Estimates, from a fitted model

For each compound: ML-estimated volume per atom [Å³]; ML-estimated bulk modulus [GPa]; ML-estimated shear modulus [gigapascals]; ML-estimated heat conductivity [W/(cm K)]
LuO<sub>2</sub> (Fm-3m) 11.7, 190, 82, 0.062
NbMoBe3.25Ti0.75 (P-3m1) 12.2, 170, 110, 0.304
RbLaH<sub>2</sub>S<sub>2</sub>O<sub>9</sub> 13.3, 43.1, 19.8, 0.0165
H<sub>2</sub>SiCO<sub>3</sub>F<sub>3</sub> 11.1, 15.1, 11.9, 0.0195
Li<sub>2</sub>Dy<sub>2</sub>B<sub>2</sub>TeO<sub>10</sub> 11.2, 122, 56, 0.0234
Cu3Mo2Li2Se10 24, 23.8, 13.1, 0.0224
KAgZnO2 17.0, 53, 19.4, 0.0187
Ni3Cs2P3HO12 13.8, 52, 31.8, 0.0233
Cu<sub>3</sub>MgMn<sub>4</sub>O<sub>12</sub> (Im-3) 9.3, 201, 96, 0.0462
Si3Fe4P4O16 11.5, 90, 49.1, 0.0297
CsTa3O4Br2 19.4, 57, 38.1, 0.0265
Ti2Cl2O 17.5, 37.9, 26.1, 0.0315
Fe<sub>2</sub>S<sub>2</sub>CN<sub>2</sub>F<sub>2</sub> 16.4, 28.2, 15.2, 0.0339
Tl0.1Al0.9Fe2B2 9.5, 162, 105, 0.153
F<sub>12</sub>Li<sub>6</sub>MgPd 10.2, 52, 31.6, 0.0212
KH<sub>12</sub>C<sub>3</sub>N<sub>2</sub> 9.2, 12.3, 7.5, 0.0214
Rb<sub>5</sub>Sb<sub>3</sub>Si<sub>18</sub> 24, 47.5, 29.4, 0.073
Ge<sub>4</sub>H<sub>9</sub>NO 13.0, 11.9, 7.6, 0.0188
C<sub>24</sub>H<sub>10</sub>F<sub>10</sub>Cu 11.2, 11.0, 6.4, 0.0376
Br<sub>5</sub>C<sub>10</sub>H<sub>4</sub>NO<sub>2</sub>S 16.3, 9.6, 4.92, 0.0162
BaEu<sub>2</sub> 52, 11.1, 7.4, 0.0216
LaLiPb2Ti4O12 (Pm-3m) 11.8, 120, 73, 0.0177
Pb2RuO(AsO4)2 (P21/c) 14.5, 57, 27.0, 0.0158
Ba<sub>0.92</sub>Sr<sub>0.08</sub>VS<sub>3</sub> 22, 47.2, 21.6, 0.00498